These notes report only estimates from a machine-learned model of what the named methods would give, not calculations or measurements. Some random noise has been added.

The segregation energy per atom (most stable interface position minus a position inside the semiconductor) obtained with surrogate r2SCAN for substitutional C at the interface of Si(001) with an overlayer of ZrW2 (relaxed from COD 1540828) (remark: an idealized interface) is -0.79 eV.
The surrogate r2SCAN result for the dopant segregation energy (best interface site relative to the semiconductor interior, negative if the interface is preferred) of an extra Au atom between lattice sites at the Ge(110) face beneath a layer of YSi (remark: an idealized interface) is -2.1 eV.
As for Se occupying one Ge site placed at the Fe-on-Ge(110) interface (remark: an idealized interface), the interface segregation energy (referenced to the dopant inside the semiconductor, negative if the best interface site attracts it) with surrogate r2SCAN comes out at -2.3 eV.
For the bulk-to-interface segregation energy for one Cr atom in an interstitial position at the interface of Si(110) with an overlayer of Ti3Rh5 (remark: an idealized interface), the surrogate r2SCAN value is -2.3 eV.
As for the Zr3In (relaxed from COD 1539279)/Si(001) heterointerface hosting Hf at an interstitial site (remark: an idealized interface), the dopant segregation energy (positive if the dopant prefers the semiconductor interior to every interface site) with surrogate r2SCAN comes out at -2.86 eV.
The entry for an interstitial Nb atom at an interface site in the ZrSi2 (C49)/Si(110) stack (remark: an idealized interface) records the surrogate r2SCAN segregation energy (best interface site versus semiconductor bulk, negative values favour pile-up) as about -1.92 eV.
Surrogate r2SCAN predicts the segregation energy (energy change on moving the dopant from inside the semiconductor to its most stable interface site) for one Mn atom in an interstitial position at an interface site in the Sc (hcp)/Ge(001) stack (remark: an idealized interface) to be about -1.9 eV.
Surrogate r2SCAN predicts the interfacial segregation energy (energy at the preferred interface site, taking the semiconductor interior as zero) for a substitutional S atom at the junction of Ru and Ge(001) (remark: an idealized interface) to be -2.4 eV.
According to surrogate r2SCAN, the energy of segregation (dopant at the optimal interface site minus dopant in the semiconductor) for a single Sc interstitial where Zr5Pb3 meets Si(001) (remark: an idealized interface) equals about -1.8 eV.
If surrogate r2SCAN is used for N on the Si sublattice at an interface site in the amorphous Dy2O3/SiGe(001) stack (remark: an idealized interface; a learned potential made the glass), the resulting interfacial dopant segregation energy is -2.37 eV.
Density functional theory with surrogate r2SCAN puts the segregation energy (best interface site versus semiconductor bulk, negative values favour pile-up) for the ZrGe2 (C49)/SiGe(110) interface with an interstitial B atom (remark: an idealized interface) at about -3.78 eV.
According to surrogate r2SCAN, the solute segregation energy (energy with the dopant at its preferred interface site less that with it in the semiconductor) for an interface between Ta2Co (relaxed from COD 1524529) and Si(001) containing an extra Nb atom between lattice sites (remark: an idealized interface) equals -2.20 eV.
With exchange and correlation described by surrogate r2SCAN, the interface segregation energy (referenced to the dopant inside the semiconductor, negative if the best interface site attracts it) for the Ti/Si(001) heterointerface hosting P at a site normally held by Si (remark: an idealized interface) is -1.4 eV.
For a system consisting of the TiIr/Si(110) interface with interstitial W (remark: an idealized interface), the surrogate r2SCAN best-site segregation energy (interface minus semiconductor interior) is about -2.4 eV.
For the Zn_Si substitutional defect at the Si(111) face beneath a layer of Mo3Ge (remark: an idealized interface), we find the surrogate r2SCAN bulk-to-interface transfer energy (dopant energy at the best interface site minus that in the semiconductor) to be -1.7 eV.
The predicted energy of segregation (dopant at the optimal interface site minus dopant in the semiconductor) for Sb occupying one Si site at the plane of contact between NbIr (relaxed from COD 2310164) and Si(001) (remark: an idealized interface), using surrogate r2SCAN, is about -1.1 eV.
Surrogate r2SCAN puts the interfacial dopant segregation energy for Na at an interstitial site at the plane of contact between Er5Si3 and Si(001) (remark: an idealized interface) at about -1.8 eV.
For Ru2Si on SiGe(110) with an interstitial Mo atom at the interface (remark: an idealized interface), the solute segregation energy (energy with the dopant at its preferred interface site less that with it in the semiconductor) at the surrogate r2SCAN level of theory is -1.9 eV.
